Approximate values from a learned model for known or invented materials (not simulated directly).

Calculations on Tb3U2Al8GaCo5 in Pmn21 with ML-DFT (r2SCAN) (remark: 4f moments left out) yield a size of the spin polarisation at Fermi level of 0.5 %.